Output of a DFT surrogate for materials that may not exist (not simulated directly)

* Mg2Ir (space group Fm-3m): ML-PBEsol+SOC electrical resistivity at 300 K 17 uOhm cm
* Mg2Al3Pd15Pt10 (space group R-3m): ML-r2SCAN electrical resistivity at 300 K 25 uOhm cm
* Sc6Ta3PdN8 (space group I4/mmm): ML-r2SCAN electrical resistivity at 300 K 32 uOhm cm
* Rh5Ir6Cu (space group Immm): ML-PBEsol+SOC electrical resistivity at 300 K 27 uOhm cm
* TiV3InCuPd26 (space group I4/mmm): ML-r2SCAN electrical resistivity at 300 K 29 uOhm cm
* ScTiB4 (space group P6/mmm): ML-r2SCAN electrical resistivity at 300 K 7 uOhm cm
* Nb2RhAl3 (space group P63/mmc): ML-PBEsol electrical resistivity at 300 K 36 uOhm cm
* ScHfFeNi (space group P4mm): ML-PBEsol+SOC electrical resistivity at 300 K 16 uOhm cm
* La3AlO (space group Pm-3m): ML-PBEsol electrical resistivity at 300 K 27 uOhm cm
* Zr6VTe2 (space group P-62m): ML-r2SCAN electrical resistivity at 300 K 118 uOhm cm
* Ti2MoSi (space group Ama2): ML-PBEsol electrical resistivity at 300 K 86 uOhm cm
* KNiH3 (space group Pm-3m): ML-r2SCAN electrical resistivity at 300 K 5 uOhm cm
* LiHf3Mg9B14 (space group P321): ML-r2SCAN electrical resistivity at 300 K 12 uOhm cm
* Sc4TiN5 (space group I4/m): ML-r2SCAN electrical resistivity at 300 K 20 uOhm cm
* Sc2CoO (space group R-3m): ML-r2SCAN electrical resistivity at 300 K 59 uOhm cm
* PdCu (space group R-3c): ML-PBEsol+SOC electrical resistivity at 300 K 3.8 uOhm cm